Estimated by a model fitted to DFT

| crystal | method | remark | work per unit area to separate the interface into two free surfaces [J/m2] |
|---|---|---|---|
| film of Sn$_{2}$S$_{3}$(001) (Pnma) on Li$_{2}$PdO$_{2}$(001) (Immm) | estimated r²SCAN+rVV10 | - | 0.4 |
| film of LaBi(100) (Fm-3m) on MgCN$_{2}$(01-12) (R-3m) | estimated r²SCAN+rVV10 | this method failed a lab check: work of separation | 0.5 |
| P-6m2 WN(0001) on P3121 GeO2(10-11) | estimated r²SCAN+rVV10 | this method failed a lab check: work of separation | 2.7 |
| film of GeO$_{2}$(110) (P4$_{2}$/mnm) on Mg$_{3}$NF$_{3}$(100) (Pm-3m) | estimated r²SCAN+rVV10 | - | 1 |